Estimated by a model fitted to DFT

Within ML-predicted r²SCAN+rVV10, cubic HoRh (111)/hexagonal WS$_{2}$ (0001) (remark: this method failed a lab check: work of separation) is found to have an ideal work of separation (W$_{sep}$) of 1.3 J m-2.

Within ML-predicted r²SCAN+rVV10, orthorhombic ZrGe$_{2}$ (010)/tetragonal MnIr (101) is found to have an ideal work of separation (W$_{sep}$) of 3.5 J m-2.

Within ML-predicted r²SCAN+rVV10, Fm-3m NbC(100) on I4/mmm SrGa4(112) is found to have an ideal work of separation (W$_{sep}$) of 1.4 J m-2.

tetragonal InBi (001)/cubic PbSe (100) was studied in ML-predicted r²SCAN+rVV10 (remark: this method failed a lab check: work of separation), where its ideal work of separation (W$_{sep}$) equals 0.4 J m-2.

cubic HoHg (111)/cubic LuIr$_{2}$ (111) was studied in ML-predicted r²SCAN+rVV10, where its ideal work of separation (W$_{sep}$) equals 4.1 J m-2.

Within ML-predicted r²SCAN+rVV10, P4/nmm HfSiS(001) on Pm-3m ScPd3(110) is found to have an ideal work of separation (W$_{sep}$) of 1.6 J m-2.

Within ML-predicted r²SCAN+rVV10, P63/mmc WB2(0001) on Fd-3m Ge(111) (remark: this method failed a lab check: work of separation) is found to have an ideal work of separation (W$_{sep}$) of 3.3 J m-2.

cubic AlP (110)/rhombohedral NdAlO$_{3}$ (10-14) was studied in ML-predicted r²SCAN+rVV10, where its ideal work of separation (W$_{sep}$) equals 1.4 J m-2.

V(110) on BeAl2O4(101) (olivine structure) was studied in ML-predicted r²SCAN+rVV10 (remark: this method failed a lab check: a work of adhesion's change between two substrates), where its separation work equals 2.2 J m-2.

Within ML-predicted r²SCAN+rVV10, Fm-3m Ir(100) on R-3m CuRhO2(10-11) (remark: this method failed a lab check: work of separation) is found to have an ideal work of separation (W$_{sep}$) of 3.1 J m-2.

Within ML-predicted r²SCAN+rVV10, cubic YH$_{2}$ (111)/orthorhombic Mo$_{2}$C (101) is found to have an ideal work of separation (W$_{sep}$) of 2.7 J m-2.

cubic ZrCoBi (100)/cubic SrTiO$_{3}$ (100) was studied in ML-predicted r²SCAN+rVV10, where its ideal work of separation (W$_{sep}$) equals 1.9 J m-2.